Estimated by a model fitted to DFT

wurtzite gallium(III) nitride in P63mc, gallium-site strontium complexed with an interstitial fluorine atom by estimated HSE06 (remark: shallow levels aren't counted) → charge-state transition level (2+/+) referenced to the VBM 0 eV
monoclinic hafnium dioxide, interstitial nitrogen atom complexed with an interstitial nitrogen atom by ML-estimated HSE06 (remark: shallow levels aren't counted) → charge-state transition level (0/2-) referenced to the VBM 3.18 eV